Surrogate-model predictions

ML-predicted r2SCAN+rVV10 predicts that a film of Bi12GeO20(100) [I23] on NaI(100) [Fm-3m] has a work of separation of 0.4 J/m². ML-predicted r2SCAN+rVV10 gives a film of Ru2B3(10-12) [P63/mmc] on In(101) [I4/mmm] a work of separation of 2.4 J/m². ML-predicted r2SCAN+rVV10 predicts that a film of HfH2(101) [I4/mmm] on LaH2(111) [Fm-3m] has a work of separation of 1.2 J/m². ML-predicted r2SCAN+rVV10 gives a film of Al(111) [Fm-3m] on CdSe(10-10) [P63mc] (remark: this method failed a lab check: work of separation) a work of separation of 0.7 J/m².